Surrogate-model predictions

At the ML-estimated HSE06 level, S_i diffusion in monoclinic hafnium oxide (charge state 0) shows a migration barrier of 1.89 eV.

At the ML-predicted HSE06 level, the (Mg_Si + Ge_C) complex in 4H-silicon carbide (remark: shallow levels aren't counted) shows a transition level ε(0/+) measured from the VBM of 0.47 eV.